Approximate values: calculated results with some random noise added.

System: Te in place of Ge at the interface of GaAs on Ge(110) (1.46×10¹⁴ per cm²); functional: approximate r2SCAN meta-GGA; energy of segregation from the germanium interior to the interface: about -0.20 eV.
Modelling the Sn-on-Al or Sn-on-In substitutional defect at the interface of In$_{0.5}$Al$_{0.5}$As on (001) InP (0.72×10¹⁴ per cm²) with approximate r2SCAN meta-GGA, one finds that the segregation energy from bulk In$_{0.5}$Al$_{0.5}$As is -0.03 eV.
The approximate r2SCAN meta-GGA functional places the segregation energy from bulk InP for the Fe-on-Al or Fe-on-In substitutional defect at the interface of In$_{0.5}$Al$_{0.5}$As on (001) InP (1.43×10¹⁴ per cm²) at 0.0 eV.
For a system consisting of P incorporated on the As sublattice at the Al$_{0.25}$Ga$_{0.75}$As-on-GaAs(001) interface (0.78×10¹⁴ per cm²), the approximate r2SCAN meta-GGA segregation energy from bulk Al$_{0.25}$Ga$_{0.75}$As is about 0.05 eV.
Entry for N in place of As or P at the interface of In0.5Ga0.5P on GaAs(001) (1.56×10¹⁴ per cm²): approximate r2SCAN meta-GGA segregation energy from bulk GaAs = -0.16 eV.
Using approximate HSE06 hybrid DFT, we find that the segregation energy from bulk GaSb for C incorporated on the Sb sublattice at the InAs-on-GaSb(001) interface (1.33×10¹⁴ per cm²) is about -0.1 eV.
Modelling S substituting for Si at the interface between GaP and the Si(001) substrate (1.69×10¹⁴ per cm²) with approximate r2SCAN meta-GGA, one finds that the energy of segregation from the silicon interior to the interface is about -0.3 eV.
Going by approximate r2SCAN meta-GGA, the segregation energy from bulk GaAs for the Cd-on-Al or Cd-on-Ga substitutional defect at the interface of Al$_{0.5}$Ga$_{0.5}$As on (001) GaAs (1.56×10¹⁴ per cm²) should be -0.02 eV.
Checked the approximate r2SCAN meta-GGA segregation energy from bulk Si$_{0.75}$Ge$_{0.25}$ for a substitutional Se impurity (Ge or Si site) at the Si$_{0.75}$Ge$_{0.25}$-on-Si(110) interface (1.19×10¹⁴ per cm²) (remark: the alloy is an ordered stand-in) and got -0.01 eV.
If approximate r2SCAN meta-GGA is used for an interstitial hydrogen atom at the interface of Al$_{0.25}$Ga$_{0.75}$N grown on (0001)-oriented GaN (2.85×10¹⁴ per cm²), the resulting segregation energy from bulk Al$_{0.25}$Ga$_{0.75}$N is 0.06 eV.
Going by approximate HSE06 hybrid DFT, the segregation energy from bulk In$_{0.25}$Ga$_{0.75}$N for Mn in place of Ga or In at the interface of In0.25Ga0.75N on GaN(0001) (2.85×10¹⁴ per cm²) (remark: a nearly equal site gives another shift) should be 0.1 eV.
Note on O incorporated on the As sublattice at the Al$_{0.5}$Ga$_{0.5}$As-on-GaAs(001) interface (0.78×10¹⁴ per cm²): segregation energy from bulk Al$_{0.5}$Ga$_{0.5}$As with approximate r2SCAN meta-GGA is about -0.1 eV.
The approximate HSE06 hybrid DFT energy of segregation from the silicon interior to the interface for interfacial H_i in Si$_{0.75}$Ge$_{0.25}$/Si(001) (1.69×10¹⁴ per cm²) (remark: the alloy is an ordered stand-in) is 0.00 eV.
Using approximate r2SCAN meta-GGA, we find that the segregation energy from bulk Si$_{0.75}$Ge$_{0.25}$ for As_Ge or As_Si at the interface between Si and the Si$_{0.75}$Ge$_{0.25}$(001) substrate (0.83×10¹⁴ per cm²) (remark: the alloy is an ordered stand-in) is about 0.0 eV.
The approximate HSE06 hybrid DFT value of the segregation energy from bulk GaP for interfacial Na_i in GaP/Si(001) (1.69×10¹⁴ per cm²) is -0.2 eV.
Method: approximate r2SCAN meta-GGA; property: segregation energy from bulk In$_{0.25}$Ga$_{0.75}$As; structure: O in place of As at the interface of In0.25Ga0.75As on GaAs(001) (0.78×10¹⁴ per cm²); value: about 0.08 eV.
The energy of segregation from the silicon interior to the interface for Mg_Ge or Mg_Si at the interface between Si and the Si$_{0.75}$Ge$_{0.25}$(001) substrate (0.83×10¹⁴ per cm²) (remark: the alloy is an ordered stand-in), according to approximate r2SCAN meta-GGA, is -0.27 eV.
Within the approximate r2SCAN meta-GGA approximation, the segregation energy from bulk Si$_{0.75}$Ge$_{0.25}$ for C in place of Ge or Si at the interface of Si0.75Ge0.25 on Si(110) (0.6×10¹⁴ per cm²) (remark: the alloy is an ordered stand-in) takes the value -0.12 eV.
